Surrogate-model predictions

Task: estimate the ML-predicted r2SCAN+rVV10 result for the Ti5Te4(110) (I4/m)/CdSnAs2(110) (I-42d) interface (remark: this method failed a lab check: work of separation).
Answer: interface separation energy 0.74 J m⁻²